Estimated by a model fitted to DFT

formula & theory & remark & result \\
\hline
P63/mmc Mg(10-10) on Pnma GdScO3(100) & ML-estimated r2SCAN+rVV10 & this method failed a lab check: work of separation & work per unit area to separate the interface into two free surfaces 1.28 J m-2 \\
monoclinic TaAs$_2$ (20-1) with a fcc Cu (100) overlayer & ML-estimated r2SCAN+rVV10 & - & work per unit area to separate the interface into two free surfaces 2.45 J m-2 \\
rhombohedral RbSmSe$_2$ (10-14) with a trigonal Ag$_2$F (01-11) overlayer & ML-estimated r2SCAN+rVV10 & this method failed a lab check: work of separation & work per unit area to separate the interface into two free surfaces 0.93 J m-2 \\
trigonal MgBe$_2$N$_2$ (0001) with a trigonal PtS$_2$ (0001) overlayer & ML-estimated r2SCAN+rVV10 & - & work per unit area to separate the interface into two free surfaces 0.38 J m-2 \\
Li(110) on TiC(110) (rock salt structure) & ML-estimated r2SCAN+rVV10 & this method has passed no lab check, and failed one on pairs that react & reversible work per unit area to separate the interface into two free surfaces 2.57 J m-2 \\
Be(0001) on Si-ended Mo3Si(110) (A15 structure) & ML-estimated r2SCAN+rVV10 & this method has passed no lab check, and failed one on pairs that react & reversible work per unit area to separate the interface into two free surfaces 2.78 J m-2 \\
A15 Nb$_3$Te (111) with a fcc Cu (111) overlayer & ML-estimated r2SCAN+rVV10 & - & work per unit area to separate the interface into two free surfaces 3.31 J m-2 \\
trigonal SrMg$_2$Sb$_2$ (10-11) with a mullite-type Bi$_2$Al$_4$O$_9$ (010) overlayer & ML-estimated r2SCAN+rVV10 & - & work per unit area to separate the interface into two free surfaces 0.63 J m-2 \\
P63/mmc Be(0001) on F-43m BAs(110) & ML-estimated r2SCAN+rVV10 & this method failed a lab check: work of separation & work per unit area to separate the interface into two free surfaces 1.52 J m-2 \\
hexagonal close-packed Os (0001) with a L12 TmIn$_3$ (111) overlayer & ML-estimated r2SCAN+rVV10 & - & work per unit area to separate the interface into two free surfaces 3.37 J m-2 \\
rhombohedral BaTiF$_6$ (11-20) with an orthorhombic SrSn (010) overlayer & ML-estimated r2SCAN+rVV10 & this method failed a lab check: work of separation & work per unit area to separate the interface into two free surfaces 0.67 J m-2 \\
orthorhombic FeP$_2$ (010) with a B2 PrCd (111) overlayer & ML-estimated r2SCAN+rVV10 & this method failed a lab check: work of separation & work per unit area to separate the interface into two free surfaces 2.7 J m-2 \\
tetragonal Sn (100) with an orthorhombic BaPd (111) overlayer & ML-estimated r2SCAN+rVV10 & - & work per unit area to separate the interface into two free surfaces 1.52 J m-2 \\
hexagonal CuS (0001) with a C49 HfGe$_2$ (010) overlayer & ML-estimated r2SCAN+rVV10 & - & work per unit area to separate the interface into two free surfaces 2.3 J m-2 \\
full-Heusler Co$_2$FeAl (111) with a hexagonal WC (10-10) overlayer & ML-estimated r2SCAN+rVV10 & - & work per unit area to separate the interface into two free surfaces 4.62 J m-2 \\
H-phase Ti$_2$AlN (0001) with a hexagonal Sm (0001) overlayer & ML-estimated r2SCAN+rVV10 & - & work per unit area to separate the interface into two free surfaces 3.2 J m-2 \\
film of Ag (111) on FeSi-type CoSi (110) & ML-estimated r2SCAN+rVV10 & this method has passed no lab check, and failed one on pairs that react & reversible work per unit area to separate the interface into two free surfaces 2.07 J m-2 \\
R32 Ni3Se2(10-11) on P-3m1 CaMg2Bi2(0001) & ML-estimated r2SCAN+rVV10 & this method failed a lab check: work of separation & work per unit area to separate the interface into two free surfaces 0.83 J m-2 \\
zircon-type CaCrO$_4$ (101) with a hexagonal Ti$_3$Se$_4$ (10-10) overlayer & ML-estimated r2SCAN+rVV10 & this method failed a lab check: work of separation & work per unit area to separate the interface into two free surfaces 1.92 J m-2 \\
CsCl-type VTc (110) with a cubic LaS (100) overlayer & ML-estimated r2SCAN+rVV10 & - & work per unit area to separate the interface into two free surfaces 2.14 J m-2 \\
cubic RbF (100) with a tetragonal BiOBr (001) overlayer & ML-estimated r2SCAN+rVV10 & - & work per unit area to separate the interface into two free surfaces 0.22 J m-2 \\
tetragonal ZnSiAs$_2$ (100) with a tetragonal FePt (001) overlayer & ML-estimated r2SCAN+rVV10 & this method failed a lab check: work of separation & work per unit area to separate the interface into two free surfaces 2.71 J m-2 \\
cubic LaZn (100) with a cubic LaNi$_2$ (111) overlayer & ML-estimated r2SCAN+rVV10 & - & work per unit area to separate the interface into two free surfaces 2.41 J m-2 \\
rhombohedral MoB$_2$ (10-14) with a face-centered cubic Pb (100) overlayer & ML-estimated r2SCAN+rVV10 & - & work per unit area to separate the interface into two free surfaces 1.67 J m-2 \\